Crystal & Space group & Functional & Estimated volumetric deformation potential of the energy gap [eV] \\
\hline
monoclinic Ba$_2$Sb$_2$O$_2$S$_3$ & C2/m, #12 & ML-r2SCAN & 1.35 \\
monoclinic NiInNbF$_6$ & C2/c, #15 & ML-r2SCAN+U & 1.20 \\
trigonal EuNa$_2$FeH$_8$ & P$\bar{3}$m1, #164 & ML-r2SCAN & 0.68 \\
monoclinic Sr$_8$Ca$_2$Fe$_7$Hg$_2$O$_{21}$ & C2/c, #15 & ML-r2SCAN+U & 0.62 \\
tetragonal ZnCdS$_2$ & P$\bar{4}$m2, #115 & ML-r2SCAN & -3.13 \\
rhombohedral ZrNb$_3$(NO$_4$)$_6$ & R3, #146 & ML-r2SCAN & -0.67 \\
monoclinic GeH$_5$MnO$_4$P & C2/m, #12 & ML-r2SCAN+rVV10 & 1.38 \\
monoclinic Na$_3$AgPd$_2$Te$_4$ & Cm, #8 & ML-r2SCAN & 0.80 \\
monoclinic ZnMn$_2$(PO$_4$)$_2$ & C2/c, #15 & ML-r2SCAN+rVV10 & -0.46 \\
tetragonal La$_4$Mg$_{15}$Nb$_2$O$_{28}$ & P$\bar{4}$m2, #115 & ML-r2SCAN+U & 0.42 \\
Ag5Sn2Ge3F15 & P4/m & ML-r2SCAN & 1.82 \\
cubic Ga$_7$AlN$_8$ & F$\bar{4}$3m, #216 & ML-r2SCAN+rVV10 & -7.12 \\